Estimates, from a fitted model

Columns: ML-estimated direct band-gap energy [eV]; ML-estimated shear modulus G [gigapascals]; ML-estimated static dielectric constant
Rb$_{0.6}$Tl$_{0.4}$CuHfSe$_3$ is 1.28 22.4 31
SmSrCuSe$_3$ is 2.18 26.3 14
Al$_{1.55}$Ga$_{0.45}$O$_3$ is 7.37 122 10
K3O4Ta is 5.38 16.7 8.0
Rb2ScTlS3 is 2.87 13.0 13
Ni$_{0.86}$Cr$_{0.14}$WO$_4$ is 2.76 73 14
Fe1.38V0.62O3 is 1.35 54 21
RbHgBr$_3$ is 2.93 8.5 14
HoSBr is 3.97 16.2 10
K$_4$SnS$_4$ is 3.52 8.2 7.4
BiSeCl is 1.74 12.7 37
Rb2AgBiBr1.13I4.87 is 2.14 7.6 13
Ba$_2$Y$_2$Al$_4$SeO$_{10}$ is 4.41 54 13
Hf$_{0.95}$N$_{1.33}$Ti$_{0.05}$ is 1.76 135 44
Cs$_2$AgBiBr$_{5.5}$I$_{0.5}$ is 2.50 8.8 13